formula  symmetry  system  functional  ionization potential [eV]
orthorhombic SrLa2SnN4(101) slab  Cmcm  from the bulk band edges  ML-HSE06  3.6
Y2AlCrS6  P21/c  (10-1) surface, from the bulk band edges  ML-r2SCAN  6.0
orthorhombic SnLaCuSe2S(001) slab  Cmcm  from the bulk band edges  ML-HSE06  5.4
triclinic C20H20CoN2O8(11-1) slab  P-1  from the bulk band edges  ML-r2SCAN+rVV10  5.1
rhombohedral Mg4CuO5(11-20) slab  R3m  from the bulk band edges  ML-HSE06  5.4
double perovskite Sr2ScNbO6(010) slab  P2_1/c  from the bulk band edges  ML-r2SCAN  6.7
orthorhombic La2Mn2Te5(100) slab  Cmc2_1  from the bulk band edges  ML-HSE06  5.1
monoclinic KCs2(OH)3(001) slab  P2_1/m  from the bulk band edges  ML-HSE06  4.7
rhombohedral Mg11Al6Ti6O32(0001) slab  R-3m  from the bulk band edges  ML-r2SCAN  6.1
AuTaO4  C2/c  (001) surface, from the bulk band edges  ML-r2SCAN  7.5
tetragonal niobium dioxychloride(110) slab  P4/n  from the bulk band edges  ML-r2SCAN+U  8.5
monoclinic discandium trisulfide(011) slab  P2  from the bulk band edges  ML-HSE06  6.5
orthorhombic rubidium sesquioxide(010) slab  Fdd2  from the bulk band edges  ML-HSE06  3.9
monoclinic NiSn(SeO4)2(100) slab  C2/m  from the bulk band edges  ML-r2SCAN+U  8.1
rhombohedral BaSr3Nb2ZnO10(11-20) slab  R-3c  from the bulk band edges  ML-HSE06  5.2
monoclinic LiCa2ReN4(113) slab  P2_1/m  from the bulk band edges  ML-r2SCAN  3.8